Surrogate-model predictions

compound	method	remark	W_sep [J m-2]
In2Ge2O7(010)/cubic HfO2(111)	surrogate r2SCAN+rVV10	-	1.27
PbS(111)/Lu2Si2O7(110)	surrogate r2SCAN+rVV10	-	0.37
Pm-3m PrB6(111) on Pm-3m NdB6(111)	surrogate r2SCAN+rVV10	-	2.8
SrSn(010)/V6C5(0001)	surrogate r2SCAN+rVV10	-	1.85
SrS(100)/ZnGa2O4(100)	surrogate r2SCAN+rVV10	-	1.22
HoRh(111)/RbHoSe2(10-14)	surrogate r2SCAN+rVV10	this method failed a lab check: work of separation	1.27
FeRh(100)/LuPd(100)	surrogate r2SCAN+rVV10	-	3.79
I41/amd YSi2(103) on Fm-3m NaCl(110)	surrogate r2SCAN+rVV10	this method failed a lab check: work of separation	0.36
I4/mmm ZrAl3(101) on Fm-3m Ir(110)	surrogate r2SCAN+rVV10	-	5.75
Ar(110)/K2Se(111)	surrogate r2SCAN+rVV10	-	0.07
Al(100)/KBiS2(11-20)	surrogate r2SCAN+rVV10	this method failed a lab check: work of separation	0.7
Ti3O(0001)/Ca(111)	surrogate r2SCAN+rVV10	-	2.19